crystal & symmetry & system & theory & remark & acceptor level (0/-) above E$_{v}$ [eV] \\
\hline
NbI$_{2}$Cl$_{2}$ & Immm & O atom occupying a Cl lattice site (O$_{Cl}$) & ML-r2SCAN+rVV10 with HSE06 band edges & further charges may be stable & 1.16 \\
ReSr$_{2}$LiN$_{4}$ & P2$_{1}$/m & Li antisite on the Sr site (Li$_{Sr}$) & ML-r2SCAN with HSE06 band edges & further charges may be stable & 0.58 \\
Re$_{2}$P$_{5}$ & P$\bar{1}$ & vacancy on the P sublattice (V$_{P}$) & ML-r2SCAN with HSE06 band edges & further charges may be stable & 0.65 \\
AgB$_{4}$O$_{6}$F & C2 & Zr atom occupying an Ag lattice site (Zr$_{Ag}$) & ML-r2SCAN with HSE06 band edges & further charges may be stable & 4.48 \\
Cu3TaTe4 & P-43m & interstitial H & ML-DD-RSH-CAM & further charges may be stable & 0.91 \\
GaSr$_{3}$N$_{3}$ & P6$_{3}$/m & Li atom occupying a Sr lattice site (Li$_{Sr}$) & ML-DD-RSH-CAM & further charges may be stable & 0.86 \\
BaMoO4 & Pnma & Br on O's site & ML-r2SCAN with HSE06 band edges & further charges may be stable & 5.08 \\
ordered MgBr$_{0.5}$Cl$_{1.5}$ & R$\bar{3}$m & Se atom occupying a Br lattice site (Se$_{Br}$) & ML-HSE06 hybrid DFT & further charges may be stable & 2.58 \\